Approximate values from a learned model for real and hypothetical materials (not calculations)

| Compound | Space group | Method | Remark | Result |
|---|---|---|---|---|
| two-layer MoTeI2 | - | ML-r²SCAN+rVV10 | this method failed a lab check | work of separation 0.258 J/m² |
| tetragonal Ga2U3Sr3Si5 | #129 | ML-DFT-r2SCAN | - | shear modulus 40.1 GPa |
| tetragonal ReTa2C2 | #139 | ML-DFT-r2SCAN | - | plasma frequency 5.81 eV |
| Al0.9375In0.0625As–In0.5Al0.5As0.6875P0.3125 heterointerface, coherently strained to (001)-oriented InP | - | ML-HSE06 with spin–orbit coupling | this method failed a lab check | hole barrier from the first layer into the second 0.00 eV |
| triclinic BiVO5As | #2 | ML-r²SCAN+U | - | electron effective mass 1.75 electron masses |
| monoclinic AlRu2Y3 | #12 | ML-DFT-r2SCAN | - | bulk modulus 87 GPa |
| amorphous La52Si39Y9 oxynitride with 20% N | - | ML-DFT-r2SCAN | a learned potential made the glass | formation energy -3.03 eV/atom |
| non-crystalline aluminum silicon titanium oxynitride (Si/(Al+Si+Ti) = 0.41, Ti/(Al+Si+Ti) = 0.1, N/(N+O) = 0.22) | - | an ML model of a learned potential | - | density 2.81 g/cm³ |